Properties predicted by machine learning:

[ML-HSE06 hybrid DFT] YNbO2(SeO3)2 (space group Cmce), (110) slab, from the bulk band edges: ionization potential (IP) = 8.12 eV